A fitted model's guesses for known or invented materials (not simulated directly)

We ran ML-r2SCAN+rVV10 with HSE06 band edges on Al(111)/WO3(001) (monoclinic tungsten trioxide structure) and found that its n-SBH is 0.04 eV. We ran ML-r²SCAN on Al6ZnSiP8 (space group Imm2, #44) and found that its optical dielectric constant is 7.84. We ran ML-r2SCAN+U on NiCuAg2F6 (space group P2_1/c, #14) and found that its hole effective mass m_h* is 7.1 m_0. We ran ML-r²SCAN on Pd5Sr6N (space group Cmmm, #65) and found that its bulk modulus is 46.5 GPa. We ran ML-r²SCAN on HoAs2P3O14 (space group P2_1/c, #14) and found that its electron effective mass is 0.77 m_0. We ran ML-r²SCAN on amorphous Zr46Al35Hf19 oxide (remark: a learned potential made the glass) and found that its static relative permittivity ε_r is 17.8. When LaIr9Y2 (space group P4/mmm, #123) is calculated with ML-r²SCAN, the estimated electronic band gap is 0.00 eV. When Al_{P} in Al2Ba3P4 (space group C2/c, #15) is calculated with ML-r2SCAN with HSE06 band edges (remark: further charges may be stable), the (0/-1) level relative to the valence band maximum is 1.05 eV. When Mg on Al's site in GaAlAs2 (space group P-4m2) is calculated with an ML model of the study of a defect (r2SCAN, against HSE06's band edges) (remark: further charges may be stable), the defect formation energy at mid-gap under the most favorable growth conditions is 0.30 eV. We ran ML-r²SCAN on the amorphous HfSiO4/crystalline Ti3Zn interface, interfacial oxygen 2 nm⁻² (remark: a learned potential made the glass; this method failed a lab check) and found that its EWF is 3.98 eV. When CuPd(110)/SiO2(101) (α-cristobalite structure) is calculated with ML-r2SCAN+rVV10 (remark: this method failed a lab check), the work of separation is 0.37 J m⁻². When H_{i} in MgCa2N2 (space group I4/mmm, #139) is calculated with ML-HSE (remark: further charges may be stable), the (+1/0) level relative to the valence band maximum is 1.47 eV. We ran ML-r²SCAN on the amorphous HfO2/crystalline TiZrC2 interface (remark: a learned potential made the glass) and found that its unrelaxed work of separation is 1.78 J m⁻². We ran ML-r2SCAN+rVV10 on glassy Al18.6Ge11.7Si6.2O63.6 (remark: a learned potential made the glass) and found that its density ρ is 3.39 g/cm^3. When Ir3Cr2V (space group P4/mmm, #123) is calculated with ML-r²SCAN, the estimated electronic band gap is 0.00 eV. When MoHgO4 (space group C2/c, #15) (at a temperature of 300 K) is calculated with ML-r²SCAN, the κ_L (isotopically pure) is 2.94 W/m·K.